Rough figures, taken from calculations and perturbed at random

[approximate HSE06] monoclinic HfO2, substitutional Sr on the Hf sublattice beside N substituting for O (remark: N_O–Sr_Hf(0) has rearranged away from the named sites; the host may rearrange around N_O–Sr_Hf(0)): binding energy (positive if they attract) (N_O(+2) + Sr_Hf(-2) → N_O–Sr_Hf(0)) = 1.84 eV